In place of calculations or measurements, all entries below give a machine-learned model's estimate of what the named method would yield. Some random noise has been added.

In ML-DFT-r2SCAN, the best-site segregation energy associated with the Na_i defect sitting between the TaAl3 film and the Si (100) surface (remark: an idealized interface) is -0.3 eV.
Our ML-DFT-r2SCAN estimate of the interfacial segregation energy (energy at the preferred interface site, taking the semiconductor interior as zero) for an interface between Al0.9Mg0.1O1.45 and SiGe (100) containing the magnesium-on-Si substitution (remark: an idealized interface; a learned potential made the glass) is -0.89 eV.
In ML-DFT-r2SCAN, the interfacial dopant segregation energy associated with one titanium atom in an interstitial position where PtGe2 meets Ge (100) (remark: an idealized interface) is about -3.11 eV.
Question: For substitutional tellurium on the Si site sitting between the AuSn film and the Si (110) surface (remark: an idealized interface), what is the bulk-to-interface segregation energy in ML-DFT-r2SCAN? Answer: about -2.1 eV.
For one palladium atom in an interstitial position at the interface of Ca5Si3 on Ge (111) (remark: an idealized interface), the interface segregation energy at the ML-DFT-r2SCAN level of theory is -2.3 eV.
For one vanadium atom in an interstitial position at the boundary between Si (111) and a film of LaRh3 (remark: an idealized interface), the segregation energy (negative when the best interface site is more stable than a site inside the semiconductor) expected from ML-DFT-r2SCAN is -2.8 eV.
Checked the ML-DFT-r2SCAN best-site segregation energy for carbon on a host lattice site placed at the Ta0.7La0.3O2.2-on-Si (100) interface (remark: an idealized interface; a learned potential made the glass) and got -1.3 eV.
Method: ML-DFT-r2SCAN; property: bulk-to-interface segregation energy; structure: substitutional bismuth on the Si site at the Si (111) face beneath a layer of Fe3Si (D03) (remark: an idealized interface); value: -0.47 eV.
